compound	space group	theory	predicted band gap [eV]
CuSe₂	R3̄m, #166	ML-HSE06	0.0
Pb2ZnGeTe4	Cm	ML-HSE06	1.0
LiOH·H₂O	C2/m, #12	ML-HSE06	6.8
Hg₃SiS₂F₆	P3̄m1, #164	ML-HSE06	4.4